Every entry in this file is a machine-learned estimate of what the listed functional would return, not a calculated or measured result. Some random noise has been added.

The short answer is that the ML-predicted HSE06 trapping energy (energy released when the neutral cluster binds one more neutral interstitial) for interstitial W added to the Be3V complex in Si (Fd-3m) is 2.0 eV.
For reference, the ML-predicted r2SCAN+rVV10 relaxed separation work for the Co(0001)/fluorite-type ThO2(111) junction incorporating 6.3e14 B atoms per square centimetre (remark: this method failed a lab check: a work of adhesion's change between two substrates) is 1.94 J/m2.
Q: What is the ML-predicted r2SCAN+rVV10 work of adhesion (energy per area to part the interface into relaxed surfaces, leaving the impurity where the energy is lower) for Ru-ended caesium chloride-type RuSi(111) covered first with Ti impurities at 2.0e14 cm⁻² and then with Cu(111) (remark: this method has passed no lab check, and failed one on pairs that react)? A: about 2.86 J/m².
In this work, the defect-pair binding energy (all species neutral, positive for attraction) for zinc-blende AlAs with the Pd interstitial sitting right next to substitutional P on the As site at the ML-predicted HSE06 level is 0.5 eV.
ML-predicted HSE06 predicts the pair stabilization energy (energy saved by combining two neutral defects into a neutral complex) for the Ni-on-Ge substitution and a vacant Ge site side by side in germanium to be 0.95 eV.
For the nearest-neighbour pair of interstitial Zr and an extra B atom between lattice sites in germanium, we find the ML-predicted HSE06 association energy (energy released on pairing, with all species neutral) to be 1.7 eV.
In the ML-predicted HSE06 description of W at a site normally held by Ge in the first coordination shell of Mo substituting for Ge in GeO2 (P42/mnm), the neutral-state binding energy is about 1.1 eV.
For the association energy (energy released on pairing, with all species neutral) for substitutional S on the Ge site and interstitial F in adjacent positions in the SiGe (F-43m) lattice, the ML-predicted HSE06 value is 2.4 eV.
Our ML-predicted r2SCAN estimate of the work of separation (relaxed, with the impurity staying on whichever surface gives the lower energy) for an overlayer of Sb(0001) on β-gallia-type Al2O3(100) with 9.2e14 atoms/cm² of S at the buried interface (remark: not checked against measurements) is 0.0 J/m2.
The ML-predicted HSE06 number for the association energy (energy released on pairing, with all species neutral) of vanadium at an interstitial site immediately neighbouring the Co_Ga substitutional defect in In0.5Ga0.5As, with In and Ga in alternate (001) planes (the real alloy is mostly random) is about 1.9 eV.
Here the pair binding energy for the 1NN complex of a single Hf interstitial with one Mn atom in an interstitial position in zinc-blende GaP (remark: all defects neutral) is given by ML-predicted HSE06 as 1.5 eV.
Using ML-predicted r2SCAN, we find that the minimum segregation energy (interface minus semiconductor interior, at the most favourable site) for Ni2Si on Ge(110) with an extra Zr atom between lattice sites at the interface (remark: an idealized interface) is -2.8 eV.
With ML-predicted HSE06, the binding energy (energy released when two neutral defects form a neutral pair) for a pair of adjacent defects in orthorhombic Si2N2O comprising an interstitial Nb atom and the Na_i defect is 1.15 eV.
